1. P-4m2 InGaAs2(100) [zincblende (110)] on P63/mmc WSe2(0001): ML-r2SCAN+rVV10 with HSE06 band edges valence offset (film less substrate) 0.20 eV